Estimates, from a fitted model

compound | ML-estimated high-frequency dielectric constant
Ia-3 Sr3N2 is 5.7
indium trihydride is 4.67
V2Ca2Te3O13 is 4.18
Fe3In6Rb4Te2Se20 is 6.5
NaNbClF9 is 2.20
EuCrSe4 is 10.8
LaGeBiO5 is 4.47
Mn3SeO6 is 3.88